Estimated by a model fitted to DFT

According to ML-estimated HSE06, manganese in place of one carbon atom beside substitutional arsenic on the carbon sublattice in C (Fd-3m) (remark: shallow levels aren't counted) has a (+1/0) level measured from the valence band maximum of 2.66 eV.

At the surrogate HSE06 level, C on As's site next to Ga on As's site in cubic GaAs shows a binding energy of the complex formed via C_As(-1) + Ga_As(0) → C_As–Ga_As(-1) of 0.24 eV.

According to estimated HSE06, Re in place of one Hf atom next to a Fe atom at an interstitial site in monoclinic HfO2 has an energy gain upon Re_Hf(+1) + Fe_i(0) → Re_Hf–Fe_i(+1) of 0.53 eV.

According to estimated r2SCAN, Mo migration by the interstitial mechanism in GaP (F-43m) (zinc-blende, charge +2) has a rate-limiting migration barrier of 1.32 eV.

According to surrogate HSE06, a nearest-neighbor pair of Sr in place of one Zr atom and a La_Hf substitution in Hf0.5Zr0.5O2 in hafnia's polar orthorhombic form, with Hf and Zr in alternate (001) planes has a binding energy of the pair in charge state -3 of -0.21 eV.

At the ML-predicted HSE06 level, Na on Ge's site next to Sr on Ge's site in α-quartz GeO2 (P3121) shows a binding energy associated with Na_Ge(-1) + Sr_Ge(-1) → Na_Ge–Sr_Ge(-2) of 1.82 eV.

At the ML-predicted HSE06 level, an empty O lattice site as a nearest neighbour of an extra Ni atom between lattice sites in bixbyite In2O3 (Ia-3) shows a binding energy evaluated at mid-gap of -1.33 eV.

According to estimated HSE06, Si on O's site next to interstitial H in wurtzite ZnO has a binding energy with pair and constituents neutral of 0.43 eV.

According to ML-r2SCAN, F_C + V_C complex carrying total charge 0 in 3C-SiC has a rate-limiting migration barrier of 3.91 eV.

According to estimated r2SCAN, interstitial Ti atoms [0] in wurtzite AlN has a migration barrier of 2.2 eV.

According to ML-HSE06, the Nb_Al-P_O pair in θ-Al2O3 (C2/m) has a binding energy in the neutral charge state of 2.57 eV.

According to surrogate HSE06, substitutional Sc on the Mg site as a nearest neighbour of Mn at an interstitial site in rock-salt MgO has a binding energy for Sc_Mg(+1) + Mn_i(+2) → Sc_Mg–Mn_i(+3) of -0.9 eV.